Estimated by a model fitted to DFT

## P-62m TaN(11-20) on P6/mmm LaZn5(0001)
surrogate r2SCAN+rVV10 results
W_sep: 2.3 J m-2

## Sb (0001)/AlSb (110)
surrogate r2SCAN+rVV10 results
remark: this method failed a lab check: work of separation
W_sep: 0.26 J m-2